| Crystal | Space group | Functional | Interband imaginary permittivity ε″ at 0.75 eV |
|---|---|---|---|
| Ba2Fe5In12La3Zn8 | Pmma | ML-DFT (r2SCAN) | 47 |